We used a machine-learned model to estimate what the named method would give for every value below; these are not calculations or measurements. Some random noise has been added.

The ML-predicted DFT-r2SCAN data give the segregation energy per atom (most stable interface position minus a position inside the semiconductor) for the Nb_i defect at the plane of contact between TaSi₂ and Ge(110) (remark: an idealized interface) as -2.85 eV.
For the bulk-to-interface transfer energy (dopant energy at the best interface site minus that in the semiconductor) of a single Pt interstitial where Rh₂Sb (relaxed from COD 7222905) meets Si(110) (remark: an idealized interface), ML-predicted DFT-r2SCAN yields about -1.5 eV.
Property: bulk-to-interface segregation energy; system: amorphous La₂O₃ on Si(100) with interstitial Cr at the interface (remark: an idealized interface; a learned potential made the glass); ML-predicted DFT-r2SCAN value: 0.1 eV.
For the Sc_i defect at the interface between BaGe (relaxed from COD 2311050) and Si(111) (remark: an idealized interface), the segregation energy (negative when the best interface site is more stable than a site inside the semiconductor) expected from ML-predicted DFT-r2SCAN is about -0.5 eV.
With ML-predicted DFT-r2SCAN, the interfacial dopant segregation energy for an interstitial Ag atom at the plane of contact between RhTe₂ (relaxed from COD 1538719) and Ge(110) (remark: an idealized interface) is about -1.49 eV.
[ML-predicted DFT-r2SCAN] The dopant segregation energy (best interface site relative to the semiconductor interior, negative if the interface is preferred) for interstitial Ag at the buried interface of Er₅Si₃-covered Si(100) (remark: an idealized interface) is -3.1 eV.
For HfRu (relaxed from COD 1538250) on Si(100) with the B_Si substitutional defect at the interface (remark: an idealized interface), the ML-predicted DFT-r2SCAN minimum segregation energy (interface minus semiconductor interior, at the most favourable site) is -0.99 eV.
According to ML-predicted DFT-r2SCAN, the solute segregation energy (energy with the dopant at its preferred interface site less that with it in the semiconductor) for a single Al atom replacing Si at the Si(100) face beneath a layer of NbIr (remark: an idealized interface) equals -2.1 eV.
Based on ML-predicted DFT-r2SCAN, the interface segregation energy (lowest-energy interface site minus semiconductor bulk site) for the HfSn/SiGe(110) heterointerface hosting interstitial Pt (remark: an idealized interface) is estimated at -2.82 eV.
For the Be-on-Si substitution at the interface between ScNi₅ and SiGe(110) (remark: an idealized interface), the dopant segregation energy (positive if the dopant prefers the semiconductor interior to every interface site) at the ML-predicted DFT-r2SCAN level of theory is -1.09 eV.
